Surrogate-model predictions

Within estimated HSE, the lithium–manganese complex (Li_Al–Mn_Al) in AlN is found to have a pair binding energy (> 0 is attractive) for Fermi level in the middle of the gap of -0.16 eV. Within estimated HSE, Li on B's site next to interstitial Co in h-BN (P63/mmc) (remark: shallow levels aren't counted) is found to have a trap level E_t − E_v (0/−) of 2.33 eV. Within surrogate HSE, the boron–copper complex (B_Al–Cuᵢ) in α-Al₂O₃ (R-3c) (remark: shallow levels aren't counted) is found to have a trap level E_t − E_v (2+/+) of 2.89 eV. Within surrogate HSE, the rhenium–yttrium complex (Re_In–Y_Zn) in InGaZnO₄ (P2/m) (an ordered alloy) (remark: shallow levels aren't counted) is found to have a trap level E_t − E_v (2+/+) of 2.57 eV. Within ML-HSE, the scandium–tungsten complex (Sc_Hf–W_Hf) in polar orthorhombic HfO₂ (Pca2₁) is found to have a pair binding energy (> 0 is attractive) for (Sc_Hf–W_Hf)′′ from Sc_Hf′ + W_Hf′ of -0.08 eV. C on Zr's site next to W on Hf's site in HfZrO4 (Pc) (an ordered alloy) was studied in surrogate HSE (remark: shallow levels aren't counted), where its trap level E_t − E_v (4+/3+) equals 0.42 eV. Mg on Zr's site next to Nb on Zr's site in monoclinic ZrO2 (P21/c) was studied in surrogate HSE (remark: shallow levels aren't counted), where its trap level E_t − E_v (2−/3−) equals 4.84 eV. Within ML-HSE, Ba on Ge's site next to interstitial Ni in diamond-cubic Ge (Fd-3m) is found to have a pair binding energy (> 0 is attractive) for (Ba_Ge–Niᵢ)× from Ba_Ge× + Niᵢ× of 0.72 eV. Within estimated HSE, the fluorine–sulfur complex (F_O–S_O) in MgO is found to have a pair binding energy (> 0 is attractive) for (F_O–S_O)• from F_O• + S_O× of 0.15 eV. Within ML-estimated HSE, Sc on Si's site next to Y on Si's site in Si2N2O (Cmc21) is found to have a pair binding energy (> 0 is attractive) for (Sc_Si–Y_Si)′′ from Sc_Si′ + Y_Si′ of -0.64 eV. Silicon-vacancy-assisted migration of silicon-site calcium in Si (q = -2) was studied in ML-HSE, where its migration barrier equals 2.52 eV. The antimony–potassium complex (Sb_Si–Kᵢ) in beta-Si₃N₄ (P6₃/m) was studied in ML-predicted HSE (remark: shallow levels aren't counted), where its trap level E_t − E_v (2+/0) equals 2.72 eV.